According to ML-r2SCAN+rVV10, Na₂PdRhIn (space group P3m1, #156) has a rigidity modulus of 18.0 GPa.
At the ML-r²SCAN level, Mn₂CrTe₃ (space group Ibam, #72) shows an electronic dielectric permittivity ε_el (r2SCAN meta-GGA) of 8.2.
At the ML-r2SCAN+rVV10 level, C9H14N2O6 (space group P63) shows an isotope-pure κ_ph at room temperature, averaged over directions (BTE, r2SCAN) of 1.40 W/(m·K).
At the ML-HSE06 level, amorphous Si<sub>0.97</sub>Ti<sub>0.03</sub>O<sub>x</sub> (remark: a learned potential made the glass) shows an estimated electronic band gap taking tail states into account of 5.84 eV.
At the ML model of a dielectric-dependent hybrid + SOC level, the K₀.₅Ag₀.₅Nb₀.₅Sb₀.₅O₃/SrSnO₃ heterojunction grown on SrTiO₃(001) (remark: this method failed a lab check) shows a CBM of SrSnO₃ relative to K₀.₅Ag₀.₅Nb₀.₅Sb₀.₅O₃ of -0.15 eV.
At the ML-r²SCAN level, LuSI (space group Pmmn, #59) shows an electronic dielectric permittivity ε_el (r2SCAN meta-GGA) of 4.65.
According to ML-PBEsol + SOC, Zn3Be (space group P-4m2) has an intrinsic resistivity at 300 K of 8.9 uOhm cm.
According to ML-DD-r2SCANH with spin-orbit coupling, Cs₂Cd₂Se₂S (space group C2/m, #12) has an estimated bandgap energy of 3.27 eV.